Estimated by a model fitted to DFT

Compound; Space group; Case; Method; Result
monoclinic ZnGaInO₄; P2/m; Fᵢ-Ca_Ga complex, an ordered alloy; ML-estimated HSE06; E_b for (Ca_Ga-Fᵢ)⁻¹ from Ca_Ga⁻¹ + Fᵢ⁰ (positive if bound) 0.72 eV
tetragonal SnO; -; Liᵢ-Si_Sn complex; estimated HSE06; E_b for neutral pair from neutral constituents (positive if bound) 0.21 eV
cubic Y₂O₃; -; Cᵢ-Y_O complex; ML-estimated HSE06; E_b for neutral pair from neutral constituents (positive if bound) 3.1 eV
beta-Si3N4; P63/m; C on N's site next to Lu on Si's site; surrogate HSE06; E_b for (C_N-Lu_Si)⁻² from C_N⁻¹ + Lu_Si⁻¹ (positive if bound) -1.27 eV
ZB GaAs; -; Te_As-Ta_Ga complex; ML-HSE06; E_b for (Ta_Ga-Te_As)⁺³ from Ta_Ga⁺² + Te_As⁺¹ (positive if bound) -0.75 eV
beta-Ga2O3; C2/m; interstitial Ga next to interstitial K; ML-HSE06; E_b for (Gaᵢ-Kᵢ)⁺² from Gaᵢ⁺¹ + Kᵢ⁺¹ (positive if bound) -0.17 eV
4H-SiC; -; Ta_Si-Mg_Si complex; ML-HSE06; E_b for (Mg_Si-Ta_Si)⁰ from Mg_Si⁻¹ + Ta_Si⁺¹ (positive if bound) 0.77 eV
zinc-blende SiGe; F-43m; C on Si's site next to interstitial Si, an ordered alloy; surrogate HSE06; E_b for Fermi level at the conduction band minimum (positive if bound) 1.26 eV